# Values estimated by a neural network for possibly hypothetical materials (not first-principles results)

BaS3O9 (P21) by ML-r2SCAN shifted to the HSE06 gap -> efficiency of an ideal solar cell 0.5 μm thick by direct absorption 0.0 %
TlGaP2O7 (P2_1/c) by ML-r2SCAN+U shifted to the HSE06 gap -> efficiency of an ideal solar cell 0.5 μm thick by direct absorption 0.0 %
YPO4 (Pa-3) by ML-r2SCAN shifted to the HSE06 gap -> efficiency of an ideal solar cell 0.5 μm thick by direct absorption 0.0 %
CuSc2TaN4 (Fmm2) by ML-r2SCAN shifted to the HSE06 gap -> efficiency of an ideal solar cell 0.5 μm thick by direct absorption 18.7 %
La2MgMnSe5 (Cmc21) by ML-r2SCAN shifted to the HSE06 gap -> efficiency of an ideal solar cell 0.5 μm thick by direct absorption 16.4 %
Ba2CaMg15N12 (Cm) by ML-r2SCAN shifted to the HSE06 gap -> efficiency of an ideal solar cell 0.5 μm thick by direct absorption 7.6 %
TlBiCdCl6 (P-31c) by ML-r2SCAN+rVV10 shifted to the HSE06 gap -> efficiency of an ideal solar cell 0.5 μm thick by direct absorption 0.0 %
Mn5ZnN4 (Pmmn) by ML-r2SCAN shifted to the HSE06 gap -> efficiency of an ideal solar cell 0.5 μm thick by direct absorption 22.3 %
MgAl2Se4 (R-3m) by ML-r2SCAN+rVV10 shifted to the HSE06 gap -> efficiency of an ideal solar cell 0.5 μm thick by direct absorption 8.2 %
K2OsI2Cl4 (C2/m) by ML-r2SCAN+rVV10 shifted to the HSE06 gap -> efficiency of an ideal solar cell 0.5 μm thick by direct absorption 15.6 %
Zn2AgScTe4 (P1) by ML-r2SCAN+rVV10 shifted to the HSE06 gap -> efficiency of an ideal solar cell 0.5 μm thick by direct absorption 13.0 %
C12H16N3S2 (C2/c) by ML-r2SCAN+rVV10 shifted to the HSE06 gap -> efficiency of an ideal solar cell 0.5 μm thick by direct absorption 0.5 %